Machine-learning estimates, not calculations

estimated r2SCAN+rVV10 run on Pnma Co₂Si(001)/Fm3̄m LaSe(100) interface finished: work of separation = 2.26 J/m^2
estimated r2SCAN+rVV10 run on Fm3̄m SnF₃(100)/Pm3̄m KMnF₃(100) interface finished: work of separation = 0.64 J/m^2
estimated r2SCAN+rVV10 run on Fm3̄m Au(110)/P4/mmm MnIr(101) interface finished: work of separation = 2.96 J/m^2
estimated r2SCAN+rVV10 run on Pnma SrNbO3(100) on Pnma SrZrO3(001) (remark: this method failed a lab check: work of separation) finished: work of separation = 2.88 J/m^2
estimated r2SCAN+rVV10 run on P6₃/mcm Y₅Ge₃(101̄0)/P6₃/mmc Zr(0001) interface finished: work of separation = 2.92 J/m^2
estimated r2SCAN+rVV10 run on P6₃mc GaN(101̄0)/I4₁/a SrZnF₄(101) interface finished: work of separation = 1.35 J/m^2
estimated r2SCAN+rVV10 run on Pnma LaRhO3(110) on P63/mmc MoSe2(0001) finished: work of separation = 0.75 J/m^2
estimated r2SCAN+rVV10 run on I4₁md TaAs(101)/I4₁/amd Sn(110) interface finished: work of separation = 1.89 J/m^2